Answer: the room-temperature ML-estimated longitudinal sound speed of ZrIrAl is 4.9 km/s.
The ML-estimated longitudinal acoustic velocity of Ba3Si2 is 3.3 km/s (room temperature).
O2AlC (P63/mmc), ML-estimated longitudinal sound velocity: 8.4 km s⁻¹ (RT)